Surrogate-model predictions

Formula, Method, Remark, Result
tetragonal WB(001) on top of tetragonal AgAlSe2(103), ML-r²SCAN+rVV10, this method failed a lab check: work of separation, work per unit area to separate the interface into two free surfaces 1.34 J m⁻²
cubic Ba3SnO(110) on top of cubic Rh(110), ML-r²SCAN+rVV10, -, work per unit area to separate the interface into two free surfaces 1.91 J m⁻²
tetragonal Ni2B(101) on top of tetragonal NbP(001), ML-r²SCAN+rVV10, -, work per unit area to separate the interface into two free surfaces 4.91 J m⁻²
orthorhombic FeAl6(001) on top of hexagonal Sr(10-10), ML-r²SCAN+rVV10, -, work per unit area to separate the interface into two free surfaces 1.77 J m⁻²
cubic SrMg(110) on top of tetragonal Zr3Te(110), ML-r²SCAN+rVV10, -, work per unit area to separate the interface into two free surfaces 1.95 J m⁻²
rhombohedral Ti5Al2C3(0001) on top of hexagonal Ti3AlC2(0001), ML-r²SCAN+rVV10, -, work per unit area to separate the interface into two free surfaces 4.61 J m⁻²
cubic TiC(100) on top of cubic HoTe(100), ML-r²SCAN+rVV10, -, work per unit area to separate the interface into two free surfaces 1.37 J m⁻²
cubic BaNbO3(100) on top of cubic Ge(111), ML-r²SCAN+rVV10, this method failed a lab check: work of separation, work per unit area to separate the interface into two free surfaces 1.48 J m⁻²
Ca(111) bonded to orthorhombic perovskite-structured SrSnO3(001), ML-r²SCAN+rVV10, this method failed a lab check: a work of adhesion's change between two substrates, reversible work per unit area to separate the interface into two free surfaces 3.34 J m⁻²
cubic Au(100) on top of cubic YZn(100), ML-r²SCAN+rVV10, -, work per unit area to separate the interface into two free surfaces 3.42 J m⁻²
cubic FeNi3(111) on top of cubic ThP(100), ML-r²SCAN+rVV10, -, work per unit area to separate the interface into two free surfaces 2.94 J m⁻²
tetragonal Mo2N(001) on top of cubic ErMg(100), ML-r²SCAN+rVV10, -, work per unit area to separate the interface into two free surfaces 3.08 J m⁻²
Cu3Au(111) bonded to Sn-terminated 211 MAX-structured Zr2SnC(0001), ML-r²SCAN+rVV10, "this method has passed no lab check, and failed one on pairs that react", reversible work per unit area to separate the interface into two free surfaces 2.32 J m⁻²
Im-3m V(110) on P-3m1 Sm2O2S(0001), ML-r²SCAN+rVV10, this method failed a lab check: work of separation, work per unit area to separate the interface into two free surfaces 2.6 J m⁻²
Au(111) bonded to rock salt-structured CaO(110), ML-r²SCAN+rVV10, this method failed a lab check: a work of adhesion's change between two substrates, reversible work per unit area to separate the interface into two free surfaces 1.12 J m⁻²
Pm-3m NdZn(110) on C2/m Ni3Sn4(001), ML-r²SCAN+rVV10, -, work per unit area to separate the interface into two free surfaces 2.27 J m⁻²
tetragonal TaO2(100) on top of tetragonal Ca4Bi2O(001), ML-r²SCAN+rVV10, this method failed a lab check: work of separation, work per unit area to separate the interface into two free surfaces 0.93 J m⁻²
P63mc PbI2(0001) [4H polytype] on R-3c LaAlO3(0001), ML-r²SCAN+rVV10, -, work per unit area to separate the interface into two free surfaces 0.3 J m⁻²
I41md NbAs(001) on P63/m Nb3Se4(11-20), ML-r²SCAN+rVV10, -, work per unit area to separate the interface into two free surfaces 2.32 J m⁻²
cubic ScPt(110) on top of orthorhombic PdSi(111), ML-r²SCAN+rVV10, -, work per unit area to separate the interface into two free surfaces 2.74 J m⁻²
trigonal SrZn2P2(10-11) on top of monoclinic GaTe(20-1), ML-r²SCAN+rVV10, -, work per unit area to separate the interface into two free surfaces 0.3 J m⁻²
tetragonal Si3Ge(110) [diamond structure (100)] on top of orthorhombic Y3TaO7(010), ML-r²SCAN+rVV10, -, work per unit area to separate the interface into two free surfaces 1.16 J m⁻²
Al3Sc(111) bonded to Ti-terminated orthorhombic perovskite-structured CaTiO3(010), ML-r²SCAN+rVV10, this method failed a lab check: a work of adhesion's change between two substrates, reversible work per unit area to separate the interface into two free surfaces 1.56 J m⁻²
orthorhombic CrB4(001) on top of monoclinic TaTe2(20-1), ML-r²SCAN+rVV10, -, work per unit area to separate the interface into two free surfaces 0.99 J m⁻²